# Properties predicted by machine learning for real and hypothetical materials

ML-r2SCAN meta-GGA run on SiO2/HfO2 (amorphous, oxide dipole layer with Pb/La = 75/25) (remark: a learned potential made the glass; this method failed a lab check; the HfO2 is largely crystalline) finished: threshold shift = -0.849 V
ML-r2SCAN meta-GGA run on SiO2/HfO2 (amorphous, oxide dipole layer with Ti/P = 75/25) (remark: a learned potential made the glass; this method failed a lab check; the HfO2 is largely crystalline) finished: threshold shift = -0.207 V